Estimates, from a fitted model

# ML-estimated band gap E_g [eV]; ML-estimated formation energy [eV/atom]; ML-estimated highest phonon frequency [cm⁻¹]; ML-estimated melting point T_m [K]
Hg$_{0.9}$Cd$_{0.1}$Cl$_{2}$ is 4.20 -0.8 320 567
Ba$_{0.84}$Sr$_{0.16}$Si$_{2}$ is 1.21 -0.47 490 1451
InO6RbTe2 is 3.93 -1.5 750 1142
Bi$_{13}$O$_{17}$Br$_{3}$ is 2.74 -1.2 590 1154
H$_{8}$AuF$_{2}$S$_{2}$N$_{4}$Cl is 2.82 -0.31 2900 368
Re$_{2}$Bi$_{2}$PbSe$_{9}$ is 0.66 -0.33 270 1056
B$_{2}$Co$_{3}$Ge$_{3}$O$_{12}$ (Ia$\bar{3}$d) is 3.49 -2.0 1100 1582
Ni$_{0.2}$Mg$_{0.8}$Br$_{2}$ is 3.50 -1.5 310 931
ZnSn0.24Ge0.76Ag2S4 is 2.35 -0.48 400 1181
Si0.74Sn0.26 is 0.85 0.04 480 1150
NdTa$_{2}$AgO$_{7}$ is 3.45 -2.9 880 1793
ZnCuS$_{2}$ is 1.50 -0.62 330 1309
Bi$_{11}$(CuO$_{6}$)$_{5}$ is 1.17 -0.9 640 1172
ordered Mo$_{0.5}$W$_{0.5}$O$_{2}$ is 0.91 -2.1 730 1970
SrScInSe$_{4}$ is 1.97 -1.6 270 1319
Si$_{0.24}$Ge$_{0.76}$Se is 1.36 -0.35 410 825
AgSb(SeS$_{3}$)$_{2}$ is 1.84 -0.10 430 593
F$_{2}$ is 6.13 -0.22 1100 78.0
SrICl is 5.86 -2.4 190 975
SrYCuSe3 is 2.10 -1.8 200 1502
Er$_{2}$Si$_{1.2}$Ge$_{0.8}$O$_{7}$ is 6.14 -3.3 1000 1936
In$_{8}$S$_{3.3}$Te$_{11.7}$ is 1.16 -0.39 280 933
CaDyMo$_{2}$O$_{8}$ is 3.84 -2.8 900 1647
Ba3FeSe5 is 0.84 -1.7 250 1394
Al0.88Bi0.12Se is 2.31 -0.9 440 1348
SrHf$_{0.78}$Ti$_{0.22}$O$_{3}$ is 4.06 -3.6 820 2612
CdClBr is 5.03 -1.2 220 816
Cs$_{3}$Bi$_{1.91}$Sb$_{0.09}$Cl$_{9}$ is 3.09 -1.6 300 930
Ag1.4K0.6ErN5O15 (P21/c) is 3.31 -0.73 1500 550
EuAl$_{1.96}$Ga$_{0.04}$S$_{4}$ is 2.92 -1.8 490 1574
Tb4Pr3Al9O24 is 6.21 -3.7 810 2018
Nb$_{0.2}$Ta$_{1.8}$PdS$_{6}$ is 0.81 -0.9 440 1489